# ML estimates for possibly hypothetical materials (not calculations)

[ML-r²SCAN] Zn2AuLu (Fm-3m): phonon-limited resistivity at 300 K = 17.3 μΩ cm
[ML-r2SCAN+rVV10 with HSE06 band edges] P(010)/LiH(100) interface: valence offset (film less substrate) = 0.71 eV
[ML-r²SCAN] palladium, Zn as a dilute alloying solute: heat of solution from its element = -1.49 eV
[ML-r²SCAN] Zr2Sc (21-30) surface (P6/mmm): work function = 3.56 eV
[ML-r²SCAN] RhTe2/ZnO(0001) metal-semiconductor junction: interface energy = 1.12 J/m²
[ML-DD-r2SCANH with spin-orbit coupling] SrBa2TeO6 (P21): estimated band gap = 6.70 eV
[ML-r²SCAN] Fe3Al on an a-SiO2 substrate (remark: a learned potential made the glass): unrelaxed work of separation = 1.14 J/m²
[ML-HSE06+SOC] SiGe (Ge content 78.125%)/Al0.25Ga0.75As0.625Sb0.375 heterojunction, pseudomorphic on MgS0.5Te0.5(110) (remark: this method failed a lab check): hole barrier from the first layer into the second = 0.34 eV
[ML-r²SCAN] amorphous Si43Co40Zr17 oxide (remark: a learned potential made the glass): static dielectric constant = 8.9
[ML-r2SCAN+rVV10 with HSE06 band edges] Au(111) on CeO2(110) (fluorite structure): electron barrier = 1.52 eV
[ML-r²SCAN] Ca2Co2Br (P63/mmc), (10-10) surface: work function = 2.99 eV
[ML-r²SCAN] Pd48AlSc7Zr7O (10-17) surface (R-3): surface energy = 1.73 J/m²